Values estimated by a neural network for real and hypothetical materials (not first-principles results):

ML-r2SCAN run on triclinic IrMg₃O₅ (P1̄) finished: bare plasma frequency ω_pl = 0.77 eV
ML-r2SCAN run on tetragonal Mn₃RhAl₄ (I4/mmm) finished: bare plasma frequency ω_pl = 3.57 eV
ML-r²SCAN+rVV10 run on monoclinic CoZr₂Sb (P2₁/m) finished: α_V/3 at 300 K = 8.8 ×10⁻⁶ K⁻¹
ML-r²SCAN+rVV10 run on amorphous Si82B18 oxynitride with 35% N (remark: a learned potential made the glass) finished: dens. = 2.43 g/cm3
ML-r²SCANh run on monoclinic Co₄Cd₉Zn₂Sc₃Gd₁₂O₄₄ (Pm) finished: predicted energy band gap = 1.14 eV
ML-r²SCAN with hybrid band edges run on amorphous In0.9Ta0.1O1.6 on monolayer MoSe2 (remark: a learned potential made the glass; this method failed a lab check) finished: electron barrier height = -0.96 eV
ML-r²SCAN+rVV10 run on amorphous As7Ag5Se88 (remark: a learned potential made the glass) finished: dens. = 4.57 g/cm3
ML-r²SCAN+rVV10 with HSE06 band edges run on tetragonal InGaP₂(100) [zincblende (110)]/hexagonal WSe₂(0001) stack finished: band offset VBM(InGaP₂) − VBM(WSe₂) = -0.25 eV
ML-r²SCAN+rVV10 with HSE06 band edges run on rhombohedral Ti₅Al₂C₃(0001)/rock-salt NiO(100) (remark: this method failed a lab check) finished: n-type barrier height = 2.27 eV
an ML model of a dielectric-dependent hybrid with spin–orbit coupling run on β-(AlₓGa₁₋ₓ)₂O₃ (x = 0.625)–β-Ga₂O₃ heterointerface on β-Ga₂O₃(2̄01) (remark: this method failed a lab check) finished: band offset VBM(β-Al₁.₂₅Ga₀.₇₅O₃) − VBM(β-Ga₂O₃) = -0.26 eV
ML-r²SCAN+rVV10 with HSE06 band edges run on Fd-3m C(111) on P63/mmc MoTe2(0001) finished: band offset VBM(C) − VBM(MoTe₂) = -1.01 eV
an ML model of a dielectric-dependent hybrid with spin–orbit coupling run on β-(AlₓGa₁₋ₓ)₂O₃ (x = 0.625)–β-(AlₓIn₁₋ₓ)₂O₃ (x = 0.75) heterointerface on β-Ga₂O₃(001) (remark: this method failed a lab check) finished: band offset CBM(β-Al₁.₅In₀.₅O₃) − CBM(β-Al₁.₂₅Ga₀.₇₅O₃) = -0.28 eV
ML-r2SCAN run on rhombohedral Ni₂SrP (R3̄m), (112̄6) face finished: workfunction = 3.26 eV
ML-r2SCAN run on orthorhombic TaBa₅N₅ (Pbcm) finished: predicted energy band gap = 1.42 eV
ML-r2SCAN run on Hf3TiS8 (R3m) finished: enthalpy of formation = -1.67 eV/atom
ML-r²SCAN+rVV10 run on α-In₂Se₃ monolayer (octahedral In down) contacted by Al(110) finished: W_ad (unrelaxed) = 1.70 J/m²